These calculated values have been blurred a little, so none is exact

approximate HSE06 predicts that Ca at a Hf site next to Ca on the Hf site in monoclinic HfO2 (P21/c) (remark: the host may rearrange around Ca_Hf–Ca_Hf(0); the host may rearrange around Ca_Hf(0)) has an association energy for Ca_Hf(0) + Ca_Hf(0) → Ca_Hf–Ca_Hf(0) of 0.22 eV.